Predictions of a model fitted to DFT (not calculations).

[ML-RPBE] barium phosphide Ba2P in Fm-3m, no. 225, (110) face: RPBE-calculated adsorption energy E_ads for COOH = -1.6 eV
[ML-RPBE] intermetallic FePd4Cu4 in I4/mmm, no. 139, (316) face: RPBE ΔE_ads(*H) = -0.3 eV
[ML-RPBE] hafnium nitride Hf12N13 in C2/m, no. 12, (001) face: RPBE-calculated adsorption energy E_ads for CO = -0.8 eV
[ML-DFT (r2SCAN)] holmium scandium selenide HoSc3Se in Cmcm, no. 63, (011) face: ΔE_S* (r2SCAN) = -3.9 eV